Estimated by a model fitted to DFT

Crystal & Functional & Remark & Work of separation [J/m²] \\
\hline
Cr$_{3}$Si (100)/TaN (11$\bar{2}$0) [P$\bar{6}$2m] stack & ML-predicted r2SCAN+rVV10 & - & 3.1 \\
Al (001)/β-YF3-type YF$_{3}$ (111) & ML-predicted r2SCAN+rVV10 & this method failed a lab check: a work of adhesion's change between two substrates & 0.45 \\
LaCuOS (001)/Co$_{3}$O$_{4}$ (100) stack & ML-predicted r2SCAN+rVV10 & - & 2.27 \\
Cu$_{6}$Sn$_{5}$ (100)/NiAl (110) stack & ML-predicted r2SCAN+rVV10 & - & 2.1 \\
Ta$_{4}$AlC$_{3}$ (0001)/Ti$_{3}$Al (0001) stack & ML-predicted r2SCAN+rVV10 & - & 4.67 \\
ScPd$_{3}$ (110)/NbRu (111) stack & ML-predicted r2SCAN+rVV10 & - & 4.63 \\
YbHg (110)/ThNi$_{2}$ (0001) stack & ML-predicted r2SCAN+rVV10 & - & 2.88 \\
Cmcm YGe3(010) on Cmmm BiTi8O7(010) & ML-predicted r2SCAN+rVV10 & - & 2.05 \\